Surrogate-model predictions

diamond cubic Si (space group Fd-3m), interstitial Si paired with P on the Si sublattice at nearest-neighbour distance by surrogate HSE06 (remark: shallow levels aren't counted) -> (+3/+1) level measured from the valence band maximum 0.03 eV
wurtzite BeO (space group P63mc), boron on the beryllium site paired with a C_Be substitution by surrogate HSE06 (remark: shallow levels aren't counted) -> ε(-1/-3) − E_V 7.68 eV
polar orthorhombic HfO2, nearest-neighbour pair of Cd at a site normally held by Hf and substitutional Si on the Hf site by estimated HSE06 (remark: shallow levels aren't counted) -> -1/-2 level, VBM-referenced 1.41 eV
4H-SiC, Be at an interstitial site paired with an interstitial Co atom at nearest-neighbour distance by ML-HSE06 (remark: shallow levels aren't counted) -> (0/-1) level measured from the valence band maximum 3.09 eV
monoclinic Ga2O3, Ag in place of one Ga atom paired with a N_O substitution by ML-HSE06 (remark: shallow levels aren't counted) -> -1/-2 level, VBM-referenced 2.7 eV
rutile GeO2, nearest-neighbor pair of a Te atom occupying an O site and Ga replacing a Ge atom by surrogate HSE06 (remark: shallow levels aren't counted) -> transition level for +5/+4 relative to the VBM 0.03 eV
bixbyite Sc2O3, Be on Sc's site next to Mo on Sc's site by ML-HSE06 (remark: shallow levels aren't counted) -> energy of the -1/-2 transition above the valence band top 5.21 eV
InGaZnO4 (space group P2/m), B on Ga's site next to B on In's site, an ordered alloy by ML-predicted HSE06 (remark: shallow levels aren't counted) -> thermodynamic +2/+1 level above the valence band 0.26 eV
zinc-blende GaAs, one Ti atom in place of a host Ga atom immediately neighbouring In at a site normally held by Ga by surrogate HSE06 (remark: shallow levels aren't counted) -> transition level above valence band (+1/0) 0.68 eV
rhombohedral perovskite LaAlO3, B at a La site next to Ti replacing an Al atom by surrogate HSE06 (remark: shallow levels aren't counted) -> ε(0/-1) − E_V 4.32 eV
monoclinic ZrO2, Si on O's site next to W on Zr's site by surrogate HSE06 (remark: shallow levels aren't counted) -> ε(+4/+2) above the valence band maximum 2.4 eV
Hf0.5Zr0.5O2 in hafnia's polar orthorhombic form, with Hf and Zr in alternate (001) planes, S_O-Si_O complex by ML-estimated HSE06 (remark: shallow levels aren't counted) -> +6/+4 charge-state transition energy above the VBM 2.42 eV
wurtzite AlN (space group P63mc), complex of an extra, interstitial chromium atom and a hydrogen interstitial by ML-predicted HSE06 (remark: shallow levels aren't counted) -> E(+2/+1) − E_VBM 2.02 eV
Cu2O (space group Pn-3m), interstitial Fe paired with substitutional Mg on the Cu site at nearest-neighbour distance by estimated HSE06 (remark: shallow levels aren't counted) -> E(+1/0) − E_VBM 1.55 eV
α-Al2O3, Nb_Al-Ni_i pair by ML-HSE06 (remark: shallow levels aren't counted) -> transition level above valence band (+2/+1) 3.73 eV
tetragonal SrTiO3 (space group I4/mcm), Mo-on-Ti substitution directly beside B at a site normally held by Sr by surrogate HSE06 (remark: shallow levels aren't counted) -> thermodynamic +2/+1 level above the valence band 2.89 eV
MgO (space group Fm-3m), Y_Mg-H_i complex by surrogate HSE06 (remark: shallow levels aren't counted) -> transition level above valence band (+2/0) 4.11 eV
β-Si3N4 (space group P63/m), interstitial Be next to interstitial vanadium (V, which isn't a vacancy) by ML-HSE06 (remark: shallow levels aren't counted) -> transition level ε(+2/+1) measured from the VBM 2.43 eV
α-quartz SiO2, N on O's site next to P on O's site by ML-estimated HSE06 (remark: shallow levels aren't counted) -> energy of the +1/0 transition above the valence band top 2.89 eV
zinc-blende GaP, Ba on Ga's site next to In on Ga's site by ML-predicted HSE06 (remark: shallow levels aren't counted) -> ε(0/-1) referenced to the valence band edge 0.56 eV
zircon-type HfSiO4, single Sc atom replacing Si immediately neighbouring the Ag-on-Si substitution by surrogate HSE06 (remark: shallow levels aren't counted) -> +1/0 level relative to the VBM 0.57 eV
hexagonal La2O3 (space group P-3m1), C on La's site next to Y on La's site by ML-HSE06 (remark: shallow levels aren't counted) -> transition level above valence band (+2/+1) 0.68 eV
molybdenite (MoS2) (space group P63/mmc), F_S-Nb_Mo complex by surrogate HSE06 (remark: shallow levels aren't counted) -> E(0/-1) − E_VBM 1.08 eV
zinc-blende ZnS, complex of an O_S substitution and an extra, interstitial F atom by ML-predicted HSE06 (remark: shallow levels aren't counted) -> 0/-1 thermodynamic level (from VBM) 0.85 eV
zinc-blende InP, interstitial K and the Ti-on-In substitution side by side by ML-predicted HSE06 (remark: shallow levels aren't counted) -> thermodynamic charge transition level (+2/+1) from the valence band 0.7 eV
anatase TiO2 (space group I41/amd), fluorine on the oxygen site next to magnesium in place of one titanium atom by ML-estimated HSE06 (remark: shallow levels aren't counted) -> (+2/+1) level measured from the valence band maximum 0.67 eV
zinc-blende CdTe (space group F-43m), F on the Te site next to I at a Te site by estimated HSE06 (remark: shallow levels aren't counted) -> transition level for +2/0 relative to the VBM 1.14 eV
C (space group Fd-3m), extra C atom between lattice sites adjacent to an extra O atom between lattice sites by ML-estimated HSE06 (remark: shallow levels aren't counted) -> ε(-1/-2) above the valence band maximum 5.03 eV
wurtzite GaN (space group P63mc), nearest-neighbor pair of Sr at a Ga site and F at a N site by ML-HSE06 (remark: shallow levels aren't counted) -> position of the +1/-1 level above the VBM 3.04 eV
sinoite (Si2N2O), Mn_i defect in the first coordination shell of a single Te atom replacing N by ML-predicted HSE06 (remark: shallow levels aren't counted) -> 0/-1 level relative to the VBM 5.3 eV